The numbers that follow are not calculations or measurements: all are machine-learned estimates of what the specified method would give. Some random noise has been added.

With ML-predicted r2SCAN, the work of separation (relaxed, with the impurity staying on whichever surface gives the lower energy) for Bi (0001) deposited over 3.2 atoms/nm² of Al on Al-terminated Nb<sub>2</sub>AlC (0001) (remark: not checked against measurements) is 0.9 J/m2.
The ML-predicted r2SCAN number for the interfacial work of separation of a film of Cu (111) on Pd<sub>2</sub>Si (0001) with 8.3e14 Cl atoms per square centimetre at the interface (remark: not checked against measurements) is about 0.6 J/m2.
When SrMoO<sub>4</sub> (001) covered first with Ti at a coverage of 1.07 ML and then with Au (111) (remark: not checked against measurements) is treated with ML-predicted r2SCAN, the relaxed interfacial work of separation is 3.0 J/m2.
Evaluating the relaxed work of separation (impurity left on the energetically preferred surface) for N-terminated ε-TaN-type TaN (11-21) covered first with 3.8e14 Cl atoms per square centimetre and then with Na (110) (remark: this method has passed no lab check, and failed one on pairs that react) with ML-predicted r²SCAN+rVV10 gives 1.2 J/m2.
System: Mo (110) on Mo-terminated Mo<sub>2</sub>B (001) with 11.4 atoms of Mg per square nanometre trapped beneath the film (remark: this method has passed no lab check, and failed one on pairs that react); functional: ML-predicted r²SCAN+rVV10; relaxed film-substrate work of separation: 3.15 J/m2.
Checked the ML-predicted r2SCAN work of adhesion (energy per area to part the interface into relaxed surfaces, leaving the impurity where the energy is lower) for the interface between Zn (0001) and NbB (111) containing an amount of Al equivalent to 0.79 ML (remark: not checked against measurements) and got 1.3 J/m2.
Entry for Ir (111) deposited over a sheet density of 1.1e15 S atoms per cm² on RuB<sub>2</sub> (110) (remark: this method has passed no lab check, and failed one on pairs that react): ML-predicted r²SCAN+rVV10 relaxed work of separation = about 1.73 J/m2.
Next is the Ru (0001)/β-silicon nitride-type Si<sub>3</sub>N<sub>4</sub> (10-10) stack with O at a coverage of 2/3 ML between the layers (remark: this method failed its lab check), where ML-predicted r²SCAN+rVV10 puts the interfacial work of separation at 2.01 J/m2.
